Surrogate-model predictions for real and hypothetical materials (not calculations):

We ran ML-r2SCAN+rVV10 on Rb2S(111) [Fm-3m] grown on Sb2Te2Se(0001) [R-3m] and found that its shortest distance across is 3.66 Å.
When barium tin sulfide (Ba3SnS4) in Pm-3m is calculated with ML-r2SCAN+rVV10, the electron density of states mass is 0.70 m_e.
When intermetallic Y3Sc2 in R-3m is calculated with ML-DFT-r2SCAN, the volume is 30.1 Å³/atom.
When CsGe2N3 in Cmc2_1 is calculated with ML-DFT-r2SCAN, the Young's modulus is 193 GPa.